crystal	theory	remark	result
LaGaO3/SrSnO3 heterojunction, pseudomorphic on NaNbO3(001)	an ML model of a dielectric-dependent hybrid + spin-orbit coupling	this method failed a lab check	valence band offset ΔEv (positive if lower in SrSnO3) 0.66 eV
LaAl0.75Sc0.25O3/BiGa0.25Sc0.75O3 heterojunction, pseudomorphic on LaAlO3(001)	an ML model of a dielectric-dependent hybrid + spin-orbit coupling	this method failed a lab check	valence band offset ΔEv (positive if lower in BiGa0.25Sc0.75O3) -1.24 eV
LaAl0.25Sc0.75O3/Ba0.5Sr0.5TiO3 on Ba0.5Sr0.5ZrO3(001)	an ML model of a dielectric-dependent hybrid + spin-orbit coupling	this method failed a lab check	valence band offset ΔEv (positive if lower in Ba0.5Sr0.5TiO3) -0.43 eV
CaZrO3/KTaO3 heterojunction, pseudomorphic on K0.5Na0.5TaO3(001)	an ML model of a dielectric-dependent hybrid + spin-orbit coupling	this method failed a lab check	valence band offset ΔEv (positive if lower in KTaO3) -0.19 eV
β-AlIn0.5Ga0.5O3/β-Al1.25In0.25Ga0.5O3 on β-Al0.75Ga1.25O3(001)	an ML model of a dielectric-dependent hybrid + spin-orbit coupling	this method failed a lab check	valence band offset ΔEv (positive if lower in β-Al1.25In0.25Ga0.5O3) 0.31 eV
β-Al0.75In0.5Ga0.75O3/β-(Al0.75Ga0.25)2O3 heterojunction, pseudomorphic on β-Al0.75In0.5Ga0.75O3(001)	an ML model of a dielectric-dependent hybrid + spin-orbit coupling	this method failed a lab check	valence band offset ΔEv (positive if lower in β-Al1.5Ga0.5O3) 0.33 eV
PbHf0.25Sn0.75O3/SrZr0.5Sn0.5O3 heterojunction, pseudomorphic on SrZrO3(001)	an ML model of a dielectric-dependent hybrid + spin-orbit coupling	this method failed a lab check	valence band offset ΔEv (positive if lower in SrZr0.5Sn0.5O3) 1.12 eV
PbZrO3/BaHf0.25Sn0.75O3 on KTaO3(001)	an ML model of a dielectric-dependent hybrid + spin-orbit coupling	this method failed a lab check	valence band offset ΔEv (positive if lower in BaHf0.25Sn0.75O3) 1.39 eV
BaHf0.75Ti0.25O3/PbZrO3 heterojunction, pseudomorphic on KNbO3(001)	an ML model of a dielectric-dependent hybrid + spin-orbit coupling	this method failed a lab check	valence band offset ΔEv (positive if lower in PbZrO3) -1.00 eV
La0.5Bi0.5AlO3/NaNbO3 heterojunction, pseudomorphic on LaScO3(001)	an ML model of a dielectric-dependent hybrid + spin-orbit coupling	this method failed a lab check	valence band offset ΔEv (positive if lower in NaNbO3) -0.04 eV
CaSn0.5Ge0.5O3/PbHf0.25Ti0.75O3 heterojunction, pseudomorphic on YInO3(001)	an ML model of a dielectric-dependent hybrid + spin-orbit coupling	this method failed a lab check	valence band offset ΔEv (positive if lower in PbHf0.25Ti0.75O3) -1.56 eV
PbTiO3/LaAl0.75Y0.25O3 on NaSbO3(001)	an ML model of a dielectric-dependent hybrid + spin-orbit coupling	this method failed a lab check	valence band offset ΔEv (positive if lower in LaAl0.75Y0.25O3) 1.27 eV
SrZr0.75Sn0.25O3/Ba0.5Sr0.5HfO3 on YScO3(001)	an ML model of a dielectric-dependent hybrid + spin-orbit coupling	this method failed a lab check	valence band offset ΔEv (positive if lower in Ba0.5Sr0.5HfO3) -0.11 eV
KNbO3/KTa0.75Nb0.25O3 heterojunction, pseudomorphic on NaTaO3(001)	an ML model of a dielectric-dependent hybrid + spin-orbit coupling	this method failed a lab check	valence band offset ΔEv (positive if lower in KTa0.75Nb0.25O3) 0.16 eV
AgNbO3/Ba0.5Ca0.5Sn0.75Ti0.25O3 heterojunction, pseudomorphic on Ba0.5Sr0.5TiO3(001)	an ML model of a dielectric-dependent hybrid + spin-orbit coupling	this method failed a lab check	valence band offset ΔEv (positive if lower in Ba0.5Ca0.5Sn0.75Ti0.25O3) 1.27 eV
LaGaO3/CaSnO3 heterojunction, pseudomorphic on Ba0.5Pb0.5TiO3(001)	an ML model of a dielectric-dependent hybrid + spin-orbit coupling	this method failed a lab check	valence band offset ΔEv (positive if lower in CaSnO3) 0.74 eV
SrHf0.5Ge0.5O3/Sr0.5Ca0.5TiO3 on SrTiO3(001)	an ML model of a dielectric-dependent hybrid + spin-orbit coupling	this method failed a lab check	valence band offset ΔEv (positive if lower in Sr0.5Ca0.5TiO3) -0.67 eV
β-Al0.75In0.5Ga0.75O3/β-(Al0.625Ga0.375)2O3 heterojunction, pseudomorphic on β-Al0.25In0.5Ga1.25O3(010)	an ML model of a dielectric-dependent hybrid + spin-orbit coupling	this method failed a lab check	valence band offset ΔEv (positive if lower in β-Al1.25Ga0.75O3) 0.07 eV
CaSnO3/K0.5Ag0.5SbO3 heterojunction, pseudomorphic on LaSc0.5In0.5O3(001)	an ML model of a dielectric-dependent hybrid + spin-orbit coupling	this method failed a lab check	valence band offset ΔEv (positive if lower in K0.5Ag0.5SbO3) -1.09 eV
β-Al1.25In0.5Ga0.25O3/β-Al0.75In0.25GaO3 on β-Ga2O3(001)	an ML model of a dielectric-dependent hybrid + spin-orbit coupling	this method failed a lab check	valence band offset ΔEv (positive if lower in β-Al0.75In0.25GaO3) -0.08 eV
LaAl0.25Y0.75O3/LaScO3 on BaSnO3(001)	an ML model of a dielectric-dependent hybrid + spin-orbit coupling	this method failed a lab check	valence band offset ΔEv (positive if lower in LaScO3) -0.01 eV
SrZr0.75Sn0.25O3/Ba0.5Sr0.5ZrO3 heterojunction, pseudomorphic on SrSnO3(001)	an ML model of a dielectric-dependent hybrid + spin-orbit coupling	this method failed a lab check	valence band offset ΔEv (positive if lower in Ba0.5Sr0.5ZrO3) -0.08 eV
Sr0.5Pb0.5TiO3/Ba0.5Ca0.5SnO3 on PbSnO3(001)	an ML model of a dielectric-dependent hybrid + spin-orbit coupling	this method failed a lab check	valence band offset ΔEv (positive if lower in Ba0.5Ca0.5SnO3) 1.64 eV
Ca0.5Pb0.5Zr0.5Ge0.5O3/KTaO3 heterojunction, pseudomorphic on NaSbO3(001)	an ML model of a dielectric-dependent hybrid + spin-orbit coupling	this method failed a lab check	valence band offset ΔEv (positive if lower in KTaO3) 1.38 eV